Co(0001)/Mo-ended Mo3Si(001) by ML-r2SCAN+rVV10 (remark: this method failed a lab check) → work of separation 4.0 J m⁻²
Pt(001)/Ti2N(111) by ML-r2SCAN+rVV10 (remark: this method failed a lab check) → work of separation 4.7 J m⁻²
Ni(001)/HfSi(210) by ML-r2SCAN+rVV10 (remark: this method failed a lab check) → work of separation 4.2 J m⁻²
Cd(0001)/Ti5Si3(10−10) by ML-r2SCAN+rVV10 (remark: this method failed a lab check) → work of separation 1.8 J m⁻²
Ni(111)/Ti2N(101) by ML-r2SCAN+rVV10 (remark: this method failed a lab check) → work of separation 3.6 J m⁻²
CuZn(110)/WO2(111) by ML-r2SCAN+rVV10 (remark: this method failed a lab check) → work of separation 1.4 J m⁻²
Ag(111)/Mo5Si3(101) by ML-r2SCAN+rVV10 (remark: this method failed a lab check) → work of separation 2.5 J m⁻²
CoAl(110) on La2SiO5(−101) (X1 oxyorthosilicate structure) by ML-r2SCAN+rVV10 (remark: this method failed a lab check) → work of separation 1.1 J m⁻²
V(110)/CoSi(001) by ML-r2SCAN+rVV10 (remark: this method failed a lab check) → work of separation 4.7 J m⁻²
Os(0001) on YAlO3(100) (orthorhombic perovskite structure) by ML-r2SCAN+rVV10 (remark: this method failed a lab check) → work of separation 1.5 J m⁻²
Ni(001)/LiTaO3(10−10) by ML-r2SCAN+rVV10 (remark: this method failed a lab check) → work of separation 1.5 J m⁻²
Mo(110) on NiSi2(111) (fluorite structure) by ML-r2SCAN+rVV10 (remark: this method failed a lab check) → work of separation 3.9 J m⁻²
Rh(001)/Al-ended Ti3AlC2(0001) by ML-r2SCAN+rVV10 (remark: this method failed a lab check) → work of separation 5.3 J m⁻²
TiAl(101)/CaTiO3(001) by ML-r2SCAN+rVV10 (remark: this method failed a lab check) → work of separation 1.9 J m⁻²
Re(0001) on HfC(001) (rock salt structure) by ML-r2SCAN+rVV10 (remark: this method failed a lab check) → work of separation 3.5 J m⁻²
Al(001) on NbB(111) (CrB structure) by ML-r2SCAN+rVV10 (remark: this method failed a lab check) → work of separation 3.3 J m⁻²
Ir(111) on Mo-ended MoC(0001) (tungsten carbide structure) by ML-r2SCAN+rVV10 (remark: this method failed a lab check) → work of separation 5.9 J m⁻²
Ru(0001)/V2C(111) by ML-r2SCAN+rVV10 (remark: this method failed a lab check) → work of separation 4.5 J m⁻²
Os(0001)/YB2(10−11) by ML-r2SCAN+rVV10 (remark: this method failed a lab check) → work of separation 3.7 J m⁻²
Tl(0001)/Ru-ended RuSi(111) by ML-r2SCAN+rVV10 (remark: this method failed a lab check) → work of separation 1.6 J m⁻²
Al3Sc(111)/Sr-ended SrZrO3(101) by ML-r2SCAN+rVV10 (remark: this method failed a lab check) → work of separation 1.1 J m⁻²
Tl(0001)/YOF(0001) by ML-r2SCAN+rVV10 (remark: this method failed a lab check) → work of separation 0.3 J m⁻²
Pb(001)/Al-ended LiAlO2(101) by ML-r2SCAN+rVV10 (remark: this method failed a lab check) → work of separation 0.6 J m⁻²
Sb(0001)/RuSi(110) by ML-r2SCAN+rVV10 (remark: this method failed a lab check) → work of separation 1.1 J m⁻²